ZnB2C2 (Pmmn) (ML-estimated hardness: 22.3 GPa)
GdIr (ML-estimated enthalpy of formation: -0.69 eV/atom)
LiMg0.89Zn0.11PO4 (ML-estimated ε_0: 6.7)
Sc5Os2Cd4 (ML-estimated volume per atom: 19.55 Å³)